{"formula": "CuAs2O6", "sg": "P-31m, No. 162", "case": "at 300 K", "xc": "ML-r2SCAN+U", "median phonon lifetime (heat-carrying modes) [ps]": 7.7}
{"formula": "MgTiGa2", "sg": "P4/mmm", "xc": "ML-r²SCAN", "max. plasma freq. [eV]": 4.42}
{"formula": "Ti6MnNbAl4C4", "sg": "P3m1, No. 156", "xc": "ML-r²SCAN", "reflectance at 633 nm [%]": 46.7}
{"formula": "B3TaP", "sg": "I41, No. 80", "xc": "ML-r²SCAN", "DOS at the Fermi level [per eV per atom]": 0.221}
{"formula": "ThW", "sg": "Fm-3m", "xc": "ML-r²SCAN", "reflectance dip wavelength [nm]": 536}
{"formula": "Ca4Ag3In", "sg": "R-3m, No. 166", "xc": "ML-r²SCAN", "DOS(E_F) (with SOC) [per eV per atom]": 0.556}
{"formula": "W2NbNiB3", "sg": "Cmcm, No. 63", "xc": "ML-r²SCAN", "reflectance at 450 nm [%]": 50.4}
{"formula": "LiPSe", "sg": "Pnma, No. 62", "xc": "ML-r2SCAN+rVV10", "total magnetic moment per atom [μB/atom]": 0.000}
{"formula": "Zn15Al", "sg": "P-6m2, No. 187", "xc": "ML-r2SCAN+rVV10", "DOS(E_F) [per eV per atom]": 0.196}
{"formula": "C10H20N2O6", "sg": "P21/c, No. 14", "xc": "ML-r2SCAN+rVV10", "bulk modulus [GPa]": 17}
{"formula": "Sn34H28O16", "sg": "P-1", "xc": "ML-r2SCAN+rVV10", "energy distance from the lowest conduction band to the next [eV]": 0.10}
{"formula": "Y6Cu3P6I2F4", "sg": "I4/mmm, No. 139", "xc": "ML-r²SCAN", "F_vib(1000 K) [meV/atom]": -357}
{"formula": "Mn2CrFeSi2As6O24", "sg": "P1, No. 1", "xc": "ML-r2SCAN+U", "largest gap in the vibrational density of states (VDOS) [1/cm]": 112}
{"formula": "SrYAg2Ga4", "sg": "Amm2, No. 38", "xc": "ML-r²SCAN", "spectral width of the indefinite-permittivity range [eV]": 0.000}
{"formula": "CoNi14As", "sg": "Amm2", "xc": "ML-r²SCAN", "cohesive energy (E_coh) [eV atom⁻¹]": 4.54}
{"formula": "In20Te7", "sg": "R-3, No. 148", "xc": "ML-r²SCAN", "elastic constant C33 [GPa]": 51}